About these data: all values are estimated by a machine-learned model of the named method and are neither calculated nor measured. Some random noise has been added.

Going by ML-HSE06, the stepwise interstitial binding energy for the Zr interstitial bound to a cluster of four As substituted next to a vacancy in Ge (remark: all defects neutral) should be 2.0 eV.
We report the ML-HSE06 binding energy (drop in energy from two distant neutral defects to one neutral pair) for Cr on the Ge sublattice and Ca substituting for Si on neighbouring sites in SiGe, ordered as zinc blende (the real alloy is random) as 1.74 eV.
[ML-HSE06] The binding energy (cost of moving the two defects far apart, all species neutral) for a defect pair in SiGe, ordered as zinc blende (the real alloy is random) with O occupying one Ge site next to a vacancy left by a missing Ge atom is 1.8 eV.
With the ML-HSE06 functional, the pair binding strength (energy by which the neutral pair lies below its separate neutral constituents) for a defect pair in Si with Pd on a host lattice site next to an extra Ta atom between lattice sites works out to about 2.0 eV.
